ML estimates for real and hypothetical materials (not calculations).

Task: estimate the ML-r2SCAN+rVV10 with HSE06 band edges result for the VH2 (110)/Si3Ge (112) [diamond structure (110)] interface (remark: this method failed a lab check).
Answer: n-SBH 0.44 eV

Q: What does ML-r2SCAN+rVV10 give for amorphous Pt62Zn17W14Al7 oxide (remark: a learned potential made the glass)?
A: The dens. is 7.17 g/cc.

Task: estimate the ML-r2SCAN meta-GGA result for the (100) surface plane of Cu7VLi8B8 in #4.
Answer: work function φ 3.03 eV

Q: What does ML-r2SCAN+rVV10 give for a single germanium impurity atom in Bi in #166?
A: The solution enthalpy referenced to the pure solute element is 0.67 eV.

Task: estimate the ML-r2SCAN meta-GGA result for AgMg2Sn2 in P4/nmm.
Answer: plasma energy ħω_p (r2SCAN) 6.63 eV

Q: What does ML-r2SCAN+rVV10 give for the Cu (001)–LiGaO2 (010) (β-NaFeO2 type) interface (remark: this method failed a lab check)?
A: The interfacial work of separation is 1.35 J m⁻².

Q: What does ML-r2SCAN+rVV10 with HSE06 band edges give for the Ti3AlN (111)/AgScO2 (01-12) interface, coincidence cell 2 (remark: this method failed a lab check)?
A: The n-SBH is 0.92 eV.

Q: What does ML-r2SCAN+rVV10 give for Hf0.78Y0.22O1.282N0.405 glass (remark: a learned potential made the glass)?
A: The dens. is 8.78 g/cc.

Task: estimate the ML-r2SCAN+U result for Cd2SrBa6O9 in #107.
Answer: bulk elastic modulus 77 GPa

Q: What does ML-r2SCAN meta-GGA give for amorphous SiO2/HfO2 with an oxide layer of 75% Li and 25% Nb (remark: a learned potential made the glass; this method failed a lab check; the HfO2 is largely crystalline)?
A: The ΔVth is -0.805 V.

Task: estimate the ML-r2SCAN+rVV10 result for the NbN (100)/1L-SnO contact.
Answer: unrelaxed work of separation W_sep 1.16 J m⁻²

Q: What does ML-HSE06 hybrid DFT give for ZnTl2Br3Cl in #11?
A: The estimated Eg is 4.10 eV.